| compound | space group | case | method | remark | result |
|---|---|---|---|---|---|
| Ta6In2C3Ni4 | Cmc21 | - | ML-DFT-r2SCAN | - | modulus of rigidity 93 GPa |
| ZnxCd1−xTe (x = 0.75)/In0.125Al0.125Ga0.75As0.5Sb0.5 on InAs(001) | - | - | ML-HSE06 + spin-orbit coupling | this method failed a lab check | valence band lineup (Zn0.75Cd0.25Te measured from In0.125Al0.125Ga0.75As0.5Sb0.5) -0.44 eV |
| Ge2SiSe4 | P2_1/c, No. 14 | Se_Si | ML-DFT-HSE06 | further charges may be stable | acceptor level (−/0) above E_v 1.11 eV |
| plumbous oxide | P4/nmm, No. 129 | O vacancy diffusion, ion charge: -2, path: the easiest | ML-HSE06 on a learned potential's paths | - | migration energy barrier 0.45 eV |
| Bi(0001)/SrO(110) (rock salt type) interface | - | - | ML-r2SCAN+rVV10 with HSE06 band edges | - | n-type barrier height 1.74 eV |
| francium calcium aluminum fluoride FrCaAlF6 | Imma, No. 74 | - | ML-DFT-r2SCAN | without LO-TO splitting | highest phonon wavenumber at q = 0 (without LO–TO splitting) 647 1/cm |
| ZnSe/Hg0.375Zn0.3125Mg0.3125S0.875Te0.125 on In0.9375Ga0.0625P(001) | - | - | ML-HSE06 + spin-orbit coupling | this method failed a lab check | conduction band lineup (Hg0.375Zn0.3125Mg0.3125S0.875Te0.125 measured from ZnSe) -0.62 eV |
| Ti3Nb2Co2 | C2/m | - | ML-DFT-r2SCAN | - | formation enthalpy -0.11 eV per atom |
| Fm-3m Ag(100) on F-43m AlP(111)A | - | - | ML-r2SCAN+rVV10 | this method failed a lab check | work per unit area to separate the interface into two free surfaces 1.39 J m-2 |
| zirconium germanide Zr5Ge4 | P4/m, No. 83 | - | ML-DFT-r2SCAN | - | bulk elastic modulus 129 GPa |
| Y on 3C-SiC(001) | - | - | ML-r2SCAN with HSE06 band edges | this method failed a lab check | n-type barrier height 0.42 eV |
| radium scandium niobium oxide Ra2ScNbO6 | C2/m, No. 12 | - | ML-DFT-r2SCAN | - | average electron effective mass 0.74 m_e |
| calcium silver protactinium sulfide CaAgPaS4 | Imma, No. 74 | (301)-oriented surface | ML-r2SCAN+rVV10 | - | surface energy 0.63 J m-2 |
| melt-quenched amorphous AlGaBON (19.1 at.% Al, 14.1 at.% Ga, 8.3 at.% B, 50.9 at.% O and 7.6 at.% N) | - | - | ML-r2SCAN+rVV10 | a learned potential made the glass | density ρ 3.67 g/cm^3 |
| Ce(001) on Ti-ended Ti2GaC(0001) (211 MAX structure) | - | - | ML-r2SCAN+rVV10 | this method failed a lab check | reversible work per unit area to separate the interface into two free surfaces 3.15 J m-2 |
| ErGa3/GaN(000-1) Schottky contact | - | - | ML-r2SCAN with HSE06 band edges | this method failed a lab check; 4f levels left out | n-type barrier height 0.87 eV |